Crystal  Symmetry  Case  Functional  Result
KCoH4P4O14  #2  -  ML-r2SCAN+U+rVV10 and HSE06  total integrated IR intensity 25541 km/mol
BaFeNiP2  #119  -  ML-DFT-r2SCAN  interconnect figure of merit ρλ 24.6 ×10⁻¹⁶ Ω m²
Rb2Tl2SnCl6  C2/m  -  ML-r2SCAN+rVV10  estimated SOC-corrected minimum direct gap 2.99 eV
CrTiO4(TeO4)  #1  -  ML-r2SCAN shifted to the HSE06 gap  RI (long-wavelength limit) 2.11
Ga2YBi  #11  -  ML-r2SCAN+rVV10  absorptive part of the interband relative permittivity at 3 eV 18.5
VAgPdAu  I-4m2  -  ML-DFT-r2SCAN  elastic stiffness constant C66 69.8 GPa
Rb2CN2  #71  -  ML-r2SCAN with spin–orbit coupling  E_g (r2SCAN+SOC) 3.16 eV
Na2Sn2O3  R-3m  -  ML-r2SCAN+rVV10  estimated direct gap E_g^dir 1.29 eV
Ca2CrMo3O12  #12  -  ML-r2SCAN+U and HSE06  total integrated IR intensity 17427 km/mol
Ti5Rh4Pt  #123  -  ML-DFT-r2SCAN  elastic stiffness constant C33 299 GPa
Fr3Cs9Au4Cl4  #11  -  ML-r2SCAN+rVV10  visible light transmittance of a 10 nm film 94 %
Y3Fe2Pt4  #12  -  ML-DFT-r2SCAN  maximum sphere-projected spin moment 3.10 Bohr magnetons
Mg12Te5AsSe5Br  #6  -  ML-r2SCAN+rVV10  estimated direct gap E_g^dir 2.48 eV
CaLaZn  #139  -  ML-DFT-r2SCAN  reflectance (λ = 550 nm) 63.5 %
Cr3NiP2  #38  -  ML-DFT-r2SCAN  magnetisation μ_0M 0.016 T
Li3Cd2PtO6  #12  -  ML-DFT-r2SCAN  mean atomic volume 10.6 Å³/atom
In2SnSe  #122  -  ML-r2SCAN+rVV10  band-gap shift per unit pressure 97 meV/GPa
SmMn2Bi7S14  #5  at 300 K  ML-r2SCAN+rVV10  lattice contribution to the thermal conductivity 0.81 W/m-K
ZnIn2F8  #61  -  ML-DFT-r2SCAN  minimal lattice thermal conductivity (k_min) 1.04 W/m-K
InAsO4  #60  V_As⁰, As-rich  ML-r2SCAN+rVV10  change in total magnetic moment 0.95 Bohr magnetons
MgAl2Fe5GePt  #164  -  ML-DFT-r2SCAN  magnitude of the spin polarization at the Fermi level 23.5 %
SmAg3B2  #191  -  ML-DFT-r2SCAN  reflectance (λ = 450 nm) 42.2 %
AgCu2ScTe4  #121  -  ML-DFT-r2SCAN  elastic stiffness constant C11 52 GPa
IrOSe  P3m1  -  ML-r2SCAN+rVV10  reflectance (λ = 633 nm) 33.2 %